Estimates from a network trained on simulations for known or invented materials (not simulated directly).

- a-Ge₃₅Si₁₉Sb₅Te₄₁ (at.%): ML-HSE06 (remark: a learned potential made the glass) predicted E_gap (excl. tail states) 1.39 eV